Output of a DFT surrogate for possibly hypothetical materials (not first-principles results).

Formula, Functional, Remark, Ideal work of separation [J/m^2]
Na(110) on MoSi₂(101), ML-r²SCAN+rVV10, this method failed a lab check, 1.51